Output of a DFT surrogate for materials that may not exist (not calculations):

With ML-r²SCAN+rVV10, we obtain for Al1 Na1 S1 Se1 in #25 an estimated band-gap energy of 2.43 eV.
Calculations on Zr18GeC17 in P-31m with ML-r²SCAN yield an estimated band-gap energy of 0.00 eV.
Calculations on Sc2CI2 in P-3m1 with ML-r²SCAN+D4 yield an estimated band-gap energy of 0.37 eV.
With ML-r²SCAN+rVV10, we obtain for Br4 Cr1 K2 in #164 an estimated band-gap energy of 0.74 eV.
With ML-r²SCAN, we obtain for Si1 Ti4 Zr4 in #141 an estimated band-gap energy of 0.00 eV.
With ML-r²SCAN, we obtain for Bi1 In1 K2 in #225 an estimated band-gap energy of 0.61 eV.
Calculations on MnIn2SbSe6 in C2/c with ML-r²SCAN+rVV10 yield an estimated band-gap energy of 0.00 eV.
Calculations on PtVSbS6 in P21/m with ML-r²SCAN+rVV10 yield an estimated band-gap energy of 0.11 eV.
Calculations on Co1 Mn1 Rh1 Ti1 in #216 with ML-r²SCAN yield an estimated band-gap energy of 0.00 eV.
With ML-r²SCAN, we obtain for Y4CoGe8 in Pmm2 an estimated band-gap energy of 0.00 eV.
Calculations on Co1 Mn1 Pt1 in #26 with ML-r²SCAN yield an estimated band-gap energy of 0.00 eV.
Calculations on Li6 Pd2 Zn1 in #164 with ML-r²SCAN yield an estimated band-gap energy of 0.00 eV.
With ML-r²SCAN+rVV10, we obtain for Au1 K1 Np1 Se3 in #63 an estimated band-gap energy of 0.76 eV.
Calculations on Na2YRuO6 in P21/c with ML-r²SCAN yield an estimated band-gap energy of 0.00 eV.
With ML-r²SCAN+rVV10, we obtain for Bi12 La1 Ni4 in #204 an estimated band-gap energy of 0.00 eV.
Calculations on Ce1 Co3 S5 in #12 with ML-r²SCAN+rVV10 yield an estimated band-gap energy of 0.00 eV.
Calculations on Ca3 In1 Nb1 Pt6 Zn8 in #123 with ML-r²SCAN yield an estimated band-gap energy of 0.00 eV.
Calculations on Cd2 Cr1 Li1 S4 in #121 with ML-r²SCAN yield an estimated band-gap energy of 0.35 eV.
With ML-r²SCAN+rVV10, we obtain for Ga4 In1 S7 in #31 an estimated band-gap energy of 0.63 eV.
With ML-r²SCAN, we obtain for Nb3AsN in Cmcm an estimated band-gap energy of 0.00 eV.
With ML-r²SCAN, we obtain for SrTi4Sb2 in P42/mnm an estimated band-gap energy of 0.00 eV.
Calculations on Cu10Te17Ir2Pd3Pt in I4/mmm with ML-r²SCAN+rVV10 yield an estimated band-gap energy of 0.00 eV.
Calculations on Al9 Ho6 Ir3 Mg3 Pd2 in #47 with ML-r²SCAN (remark: 4f levels left out) yield an estimated band-gap energy of 0.00 eV.
Calculations on As3 Ba1 Fe1 Si1 in #11 with ML-r²SCAN yield an estimated band-gap energy of 0.00 eV.